Neural-network predictions for possibly hypothetical materials (not first-principles results).

When monoclinic SnMn₇Na₂Cl₁₉ in C2/m is calculated with ML-r2SCAN+U+rVV10, the estimated bandgap is 3.0 eV.
We ran ML-r2SCAN+rVV10 on a-Al₀.₃Si₀.₁₁Se₀.₅₉ (remark: a learned potential made the glass) and found that its ρ is 3.6 g cm⁻³.